Surrogate-model predictions for possibly hypothetical materials (not simulated directly).

When the interface between Tl$_{3}$Zr and a-ZrO$_{2}$ is calculated with ML-DFT-r2SCAN (remark: a learned potential made the glass), the unrelaxed W$_{sep}$ is 1.20 J m⁻².

When the Ga$_{0.0625}$In$_{0.9375}$P/Mg$_{0.5625}$Hg$_{0.4375}$Se interface, (001) orientation, at the in-plane lattice constant of GaSb is calculated with ML-HSE06 + spin-orbit coupling (remark: this method failed a lab check), the band offset VBM(In$_{0.9375}$Ga$_{0.0625}$P) − VBM(Hg$_{0.4375}$Mg$_{0.5625}$Se) is 0.57 eV.

When AcWO4Cl (space group P21/c) is calculated with ML-DFT-r2SCAN, the B$_{0}$ is 63 GPa.

We ran ML-r2SCAN+rVV10 on a film of hafnium triselenide (001) (P2$_{1}$/m) on Cd$_{2}$GeAs$_{4}$ (100) (Pnma) (remark: this method failed a lab check) and found that its W$_{sep}$ is 0.30 J m⁻².

We ran ML-r2SCAN with HSE06 band edges on NbPtSi on GaN(000-1) (remark: this method failed a lab check) and found that its barrier height Φ$_{Bn}$ is 0.73 eV.

We ran ML-DFT-r2SCAN on the (110) surface of triclinic La$_{8}$Ta$_{7}$PO$_{32}$ (space group P1, no. 1) and found that its E$_{vac}$ − E$_{VBM}$ is 6.05 eV.

When a-Ge-Si-Mo (17 at.% Si and 14 at.% Mo, balance Ge) is calculated with ML-DFT-r2SCAN (remark: a learned potential made the glass), the E$_{form}$ is 0.25 eV/atom.

When ZnB2S4 (space group #7) is calculated with ML-r2SCAN+rVV10, the B$_{0}$ is 81 GPa.

When Na4V8Cr2Si29 (space group R-3m) is calculated with ML-DFT-r2SCAN (remark: without LO-TO splitting), the highest phonon wavenumber at q = 0 (without LO–TO splitting) is 498 cm^-1.

When R-3m Bi2Te2S(0001) on Fm-3m TbN(100) is calculated with ML-r2SCAN+rVV10 (remark: this method failed a lab check), the W$_{sep}$ is 0.48 J m⁻².

We ran ML-DFT-r2SCAN on rhombohedral Sr$_{2}$CoRhGa$_{6}$ (space group R$\bar{3}$m, no. 166) and found that its B$_{0}$ is 76 GPa.

When Se-site Zr ($\mathrm{Zr_{Se}}$) in tetragonal ordered Cd$_{0.8}$Mg$_{0.2}$Se (space group I$\bar{4}$, no. 82) (growth conditions most conducive to defect formation) is calculated with ML-r2SCAN with HSE06 band edges (remark: further charges may be stable), the formation energy with the Fermi level at midgap is 3.02 eV.